Surrogate-model predictions

{"compound": "Si", "space_group": "Fd-3m", "system": "Y on interstitial sites in charge state +1, diamond-cubic", "method": "ML-estimated HSE06", "migration barrier [eV]": 1.69}
{"compound": "Si3N4", "system": "interstitially diffusing Sb with charge -1, β-phase", "method": "surrogate r2SCAN", "migration energy [eV]": 0.35}
{"compound": "ZnSe", "system": "Mn(i) in the +2 charge state, zinc-blende", "method": "ML-r2SCAN", "migration barrier [eV]": 0.61}
{"compound": "TiO2", "space_group": "I41/amd", "system": "Ge atom at an interstitial site carrying total charge 0, anatase", "method": "ML-predicted HSE06", "kinetic barrier to long-range diffusion [eV]": 1.01}
{"compound": "AlAs", "system": "Ca in interstitial configuration, q = +2, zinc-blende", "method": "ML-predicted r2SCAN", "activation energy for migration [eV]": 1.56}
{"compound": "Hf0.5Zr0.5O2 in hafnia's polar orthorhombic form, with Hf and Zr in alternate (001) planes", "system": "S atom at an interstitial site in the 0 charge state", "method": "surrogate HSE06", "migration enthalpy [eV]": 0.91}
{"compound": "WSe2", "system": "Cr(i) with charge +1, bulk 2H", "method": "ML-estimated r2SCAN", "migration energy [eV]": 0.94}
{"compound": "SiC", "system": "Cd atom at an interstitial site with charge +2, 4H", "method": "ML-r2SCAN", "migration barrier [eV]": 1.31}
{"compound": "InP", "space_group": "F-43m", "system": "C on In moving with a neighbouring V_In, q = -2, zinc-blende", "method": "estimated r2SCAN", "kinetic barrier to long-range diffusion [eV]": 3.06}
{"compound": "SrTiO3", "system": "+1 state of the In interstitial, tetragonal", "method": "ML-estimated r2SCAN", "kinetic barrier to long-range diffusion [eV]": 1.03}
{"compound": "Ga2O3", "space_group": "C2/m", "system": "interstitial Fe diffusion, β-phase, charge +1", "method": "ML-estimated r2SCAN", "migration barrier [eV]": 0.15}
{"compound": "bixbyite Sc2O3", "system": "0 state of O-site Se with an adjacent O vacancy", "method": "ML-predicted r2SCAN", "migration barrier [eV]": 3.76}